Formula  Functional  Free energy of segregation to grain boundaries [eV]
Pd in Al at 550 K  ML-DFT-r2SCAN  -0.38
Mg in Ag at 500 K  ML-DFT-r2SCAN  -0.14
Nb impurity in HCP Co at T = 550 K  ML-DFT-r2SCAN  -0.49
Co(Mg) alloy at 800 K  ML-DFT-r2SCAN  -0.51
Si in hcp Co at 500 K  ML-DFT-r2SCAN  -0.27
Pd(N) alloy at 750 K  ML-DFT-r2SCAN  -0.33
Te in Cu at 500 K  ML-DFT-r2SCAN  -0.96
Sr in Ag at 450 K  ML-DFT-r2SCAN  -0.97
Al(Te) alloy at 750 K  ML-DFT-r2SCAN  -1.07
Ga in Al at 400 K  ML-DFT-r2SCAN  -0.24
Sb in Ta at 900 K  ML-DFT-r2SCAN  -0.67
Ti(Tc) alloy at 800 K  ML-DFT-r2SCAN  -0.44
Ru(Zr) alloy at 450 K  ML-DFT-r2SCAN  -0.67
Au(Tc) alloy at 700 K  ML-DFT-r2SCAN  -0.10
Pd(Al) alloy at 650 K  ML-DFT-r2SCAN  -0.17
Sn in Al at 650 K  ML-DFT-r2SCAN  -0.66
Pd(H) alloy at 400 K  ML-DFT-r2SCAN  -0.15
Cu(Be) alloy at 800 K  ML-DFT-r2SCAN  -0.40
Ti(As) alloy at 600 K  ML-DFT-r2SCAN  -0.46
Li impurity in HCP Co at T = 400 K  ML-DFT-r2SCAN  -0.24
Ag(La) alloy at 600 K  ML-DFT-r2SCAN  -0.93
Pd(Bi) alloy at 750 K  ML-DFT-r2SCAN  -0.39
Al(Zr) alloy at 900 K  ML-DFT-r2SCAN  -0.42
W(Al) alloy at 600 K  ML-DFT-r2SCAN  -0.56
Cu(Fe) alloy at 750 K  ML-DFT-r2SCAN  -0.14
Al(Nb) alloy at 450 K  ML-DFT-r2SCAN  -0.39
In in hcp Co at 700 K  ML-DFT-r2SCAN  -0.59
Tl in Cu at 700 K  ML-DFT-r2SCAN  -0.73
Au(B) alloy at 550 K  ML-DFT-r2SCAN  -0.25
Hf in Au at 800 K  ML-DFT-r2SCAN  -0.16
Ba impurity in HCP Co at T = 900 K  ML-DFT-r2SCAN  -2.03
Mo(H) alloy at 550 K  ML-DFT-r2SCAN  -0.87